Machine-learning estimates, not calculations

Crystal & Space group & System & Functional & Binding energy of the neutral pair [eV] \\
\hline
zinc-blende GaP & F-43m & Se occupying one P site directly beside Si on the P sublattice & surrogate HSE06 & 2.56 \\